Output of a DFT surrogate:

When SiSbP in Pm, no. 6 is calculated with ML-r²SCAN+rVV10, the valence-band separation E_v1 − E_v2 is 0.680 eV.
When C8H10Br3ClO8Be in P-1, no. 2 is calculated with ML-r²SCAN+rVV10, the valence-band separation E_v1 − E_v2 is 0.019 eV.